Machine-learning estimates, not calculations

Formula & Theory & Work of separation [J/m²] \\
\hline
AcH2 (111)/NbPd3 (101) & ML-predicted r2SCAN+rVV10 & 2.72 \\
SrBi2Ta2O9 (100)/CaZrO3 (010) & ML-predicted r2SCAN+rVV10 & 1.95 \\